Estimates from a network trained on simulations (not first-principles results).

- amorphous Ti47Zr36Ba17 oxide: ML-DFT (r2SCAN) (remark: a learned potential made the glass) static dielectric constant 22.0
- Si0.56Al0.36Na0.08O1.7 glass: ML-DFT (r2SCAN) (remark: a learned potential made the glass) static dielectric constant 5.28
- Al91N9 glass (ρ = 2.255 g/cm³): ML-DFT (r2SCAN) (remark: a learned potential made the glass) static dielectric constant 15.5
- Al0.7La0.2Y0.05Hf0.05O1.525 glass: ML-DFT (r2SCAN) (remark: a learned potential made the glass) static dielectric constant 13.0
- In0.69W0.15Sn0.13Al0.03O1.79 glass: ML-DFT (r2SCAN) (remark: a learned potential made the glass) static dielectric constant 16.4
- As28Se43Sn29 glass: ML-DFT (r2SCAN) (remark: a learned potential made the glass) static dielectric constant 24.7
- In15P18Te67 glass: ML-DFT (r2SCAN) (remark: a learned potential made the glass) static dielectric constant 28.6
- Zr0.66Ta0.34O2.17 glass: ML-DFT (r2SCAN) (remark: a learned potential made the glass) static dielectric constant 22.4